Output of a DFT surrogate

We ran ML-r²SCAN with HSE06 band edges on the TiH$_{2}$/AlN (0001) metal-semiconductor junction (remark: this method failed a lab check) and found that its barrier height Φ$_{Bn}$ is 1.96 eV.
When the WGe$_{2}$/ZnO (000-1) metal-semiconductor junction is calculated with ML-r²SCAN with HSE06 band edges (remark: this method failed a lab check), the barrier height Φ$_{Bn}$ is 0.11 eV.
We ran ML-r²SCAN with HSE06 band edges on the Re$_{2}$P/c-BN (001) metal-semiconductor junction (remark: this method failed a lab check) and found that its barrier height Φ$_{Bn}$ is 3.24 eV.
We ran ML-r²SCAN with HSE06 band edges on the PdCoO$_{2}$/GaP (100) metal-semiconductor junction (remark: this method failed a lab check) and found that its barrier height Φ$_{Bn}$ is 1.13 eV.
When AuSn on AlGaSb2(110) is calculated with ML-r²SCAN with HSE06 band edges (remark: this method failed a lab check), the barrier height Φ$_{Bn}$ is 0.53 eV.
When the AuCu$_{3}$/InAlAs$_{2}$ (001) metal-semiconductor junction is calculated with ML-r²SCAN with HSE06 band edges (remark: this method failed a lab check), the barrier height Φ$_{Bn}$ is 0.64 eV.
When the La$_{2}$Sn$_{5}$/3C-SiC (110) metal-semiconductor junction is calculated with ML-r²SCAN with HSE06 band edges (remark: this method failed a lab check), the barrier height Φ$_{Bn}$ is 0.66 eV.
When the Bi/GaN (10-10) metal-semiconductor junction is calculated with ML-r²SCAN with HSE06 band edges (remark: this method failed a lab check), the barrier height Φ$_{Bn}$ is 1.11 eV.
When the Hf/O-terminated diamond (111) metal-semiconductor junction is calculated with ML-r²SCAN with HSE06 band edges (remark: this method failed a lab check), the barrier height Φ$_{Bn}$ is 3.41 eV.
We ran ML-r²SCAN with HSE06 band edges on HfW2 on 6H-SiC(000-1) (remark: this method failed a lab check) and found that its barrier height Φ$_{Bn}$ is 1.34 eV.
We ran ML-r²SCAN with HSE06 band edges on the AgZn/ZnTe (001) metal-semiconductor junction (remark: this method failed a lab check) and found that its barrier height Φ$_{Bn}$ is 1.18 eV.
When the CaAu$_{5}$/AlGaAs$_{2}$ (001) metal-semiconductor junction is calculated with ML-r²SCAN with HSE06 band edges (remark: this method failed a lab check), the barrier height Φ$_{Bn}$ is 0.85 eV.
When YNi3 on Si(110) is calculated with ML-r²SCAN with HSE06 band edges (remark: this method failed a lab check), the barrier height Φ$_{Bn}$ is 0.42 eV.
We ran ML-r²SCAN with HSE06 band edges on the RuB$_{2}$/InAlP$_{2}$ (110) metal-semiconductor junction (remark: this method failed a lab check) and found that its barrier height Φ$_{Bn}$ is 0.96 eV.
When the YPd$_{3}$/GaAs (100) metal-semiconductor junction is calculated with ML-r²SCAN with HSE06 band edges (remark: this method failed a lab check), the barrier height Φ$_{Bn}$ is 0.58 eV.
When the V$_{3}$Ir/diamond (100) metal-semiconductor junction is calculated with ML-r²SCAN with HSE06 band edges (remark: this method failed a lab check), the barrier height Φ$_{Bn}$ is 3.89 eV.